Machine-learning estimates, not calculations

Formula  Method  Remark  Work of separation [J/m²]
Pm-3n Nb3Au(110) on Pnma GdAlO3(001)  ML-predicted r2SCAN+rVV10  this method failed a lab check: work of separation  2.4